ML estimates for known or invented materials:

According to ML-r2SCAN+rVV10, Li$_{3}$N (10$\bar{1}$0) on top of ZnO (11$\bar{2}$0) (remark: this method failed a lab check) has a work of separation of 1.8 J/m².
At the ML-r2SCAN+rVV10 level, Pm-3m LuMg(100) on P42/mnm SnO2(110) (remark: this method failed a lab check) shows a work of separation of 4.8 J/m².
At the ML-r2SCAN+rVV10 level, P4/mbm Ta3B2(111) on I-42d MgSiAs2(100) (remark: this method failed a lab check) shows a work of separation of 2.9 J/m².
According to ML-r2SCAN+rVV10, P63/mmc Nb4AlC3(0001) on Pm-3n V3Sn(100) (remark: this method failed a lab check) has a work of separation of 4.1 J/m².
According to ML-r2SCAN+rVV10, Ta$_{2}$N (10$\bar{1}$0) on top of Ta$_{2}$O$_{5}$ (100) (remark: this method failed a lab check) has a work of separation of 3.0 J/m².
According to ML-r2SCAN+rVV10, ZnSnSb$_{2}$ (110) on top of Cu (111), fit 3 (remark: this method failed a lab check) has a work of separation of 1.8 J/m².
At the ML-r2SCAN+rVV10 level, I222 Ag₂BaSnSe₄(010)/Fm3̄m LaSb(100) (remark: this method failed a lab check) shows a work of separation of 0.7 J/m².
According to ML-r2SCAN+rVV10, Mo (100) on top of ZnSb (010) (remark: this method failed a lab check) has a work of separation of 3.0 J/m².
According to ML-r2SCAN+rVV10, Sb (0001) on top of Sr$_{2}$Sn (100) (remark: this method failed a lab check) has a work of separation of 0.8 J/m².
According to ML-r2SCAN+rVV10, TaIr$_{3}$ (100) on top of Cu (100), fit 4 (remark: this method failed a lab check) has a work of separation of 4.2 J/m².
According to ML-r2SCAN+rVV10, Fd-3m La2Hf2O7(110) on Pnma LaGaO3(001) (remark: this method failed a lab check) has a work of separation of 1.2 J/m².
At the ML-r2SCAN+rVV10 level, SrRuO$_{3}$ (010) on top of hexagonal BN (0001) (remark: this method failed a lab check) shows a work of separation of 0.6 J/m².
According to ML-r2SCAN+rVV10, Ba$_{2}$ZnN$_{2}$ (101) on top of La$_{2}$O$_{2}$S (01$\bar{1}$1) (remark: this method failed a lab check) has a work of separation of 0.7 J/m².
According to ML-r2SCAN+rVV10, Ta$_{2}$C (01$\bar{1}$1) on top of Ge (111) (remark: this method failed a lab check) has a work of separation of 2.6 J/m².
According to ML-r2SCAN+rVV10, TlCl (110) on top of MgSe (100) (remark: this method failed a lab check) has a work of separation of 0.5 J/m².
At the ML-r2SCAN+rVV10 level, CaAg (001) on top of YAg (110) (remark: this method failed a lab check) shows a work of separation of 1.8 J/m².